ML-r2SCAN+rVV10 gives Cl18Cu2Hf3Tc [R-3c] a predicted minimum direct band gap of 1.24 eV.

ML-DFT (r2SCAN) predicts that Ba2GeHfO6 [Fm-3m] has a cell volume per atom of 13.1 Å3/atom.

ML-DFT (r2SCAN) predicts that C2GaInMo4 [P-6m2] has an elastic tensor component C12 of 108 GPa.

ML-DFT (r2SCAN) predicts that Co3Ga9Mo3Tm2W [P4/mmm] has a spectral reflectance R(λ) at 450 nm of 48.2 %.

ML-HSE06+D3 gives AgHg2OTe4 [I-42m] a total magnetic moment per atom of 0.000 Bohr magnetons per atom.

ML-r2SCAN, against HSE06's band edges predicts that H_i in CdP4Si2Zn [I-4] has an energy separation between the deepest defect level and the nearest band edge of 0.62 eV.

ML-r2SCAN with HSE06 band edges gives Sc2Sb on CdS(0001) (remark: this method failed a lab check) a Schottky barrier height for holes of 2.55 eV.

ML-DFT (r2SCAN) predicts that Ir3TeZn2 [Cmmm] has a total magnetic moment per atom of 0.001 Bohr magnetons per atom.